Properties predicted by machine learning for real and hypothetical materials (not calculations)

With ML-r²SCAN, we obtain for Cs2BaCeF8 in I-4m2 an ab-plane hole mass of 10 m0.
Calculations on AcPt₂Al in #194 with ML-r²SCAN yield an E-modulus of 97 GPa.
Calculations on NbV₉Bi₆O₃₄ in #139 with ML-r2SCAN shifted to the HSE06 gap yield an absorption coefficient at 589 nm from direct transitions of 0 per μm.
Calculations on Ba3TiSc in P63/mmc with ML-r2SCAN+rVV10 yield a bulk-to-shear modulus ratio of 1.8.